Properties predicted by machine learning (not calculations)

When RbZrF5 (P21/c) is calculated with ML-r2SCAN, the enthalpy of formation is -3.81 eV atom⁻¹. When GePdTeO6 (P-31c) is calculated with ML-r2SCAN, the enthalpy of formation is -1.11 eV atom⁻¹. We ran ML-r2SCAN on Ra3ZnO4 (R-3c) and found that its enthalpy of formation is -2.30 eV atom⁻¹. When Ca2Mg3Ga (Pnma) is calculated with ML-r2SCAN, the enthalpy of formation is -0.21 eV atom⁻¹.